Estimated by a model fitted to DFT

## Pm-3m ScPt3(111) on Pm-3m NbIr3(110)
estimated r2SCAN+rVV10 results
ideal work of separation (W_sep): 4.3 J m⁻²

## Fd-3m C(100) on R-3c GaF3(01-12)
estimated r2SCAN+rVV10 results
ideal work of separation (W_sep): 0.6 J m⁻²

## Im-3m Mo(100) on I4/mmm Bi2O2Se(103)
estimated r2SCAN+rVV10 results
remark: this method failed a lab check: work of separation
ideal work of separation (W_sep): 2.8 J m⁻²

## P4/mmm FePd(101) on I-42d CuBS2(110)
estimated r2SCAN+rVV10 results
remark: this method failed a lab check: work of separation
ideal work of separation (W_sep): 1.5 J m⁻²

## Im-3m K(110) on Fm-3m DyH2(111)
estimated r2SCAN+rVV10 results
ideal work of separation (W_sep): 0.5 J m⁻²

## P6_3/mmc AuSn(0001) on P6_3/mmc Li3P(0001)
estimated r2SCAN+rVV10 results
remark: this method failed a lab check: work of separation
ideal work of separation (W_sep): 2 J m⁻²

## P4/nmm HfSiS(001) on P4/mbm Nb3B2(111)
estimated r2SCAN+rVV10 results
ideal work of separation (W_sep): 2 J m⁻²

## P6_222 NbGe2(10-10) on P3_121 GeO2(10-11)
estimated r2SCAN+rVV10 results
remark: this method failed a lab check: work of separation
ideal work of separation (W_sep): 2.4 J m⁻²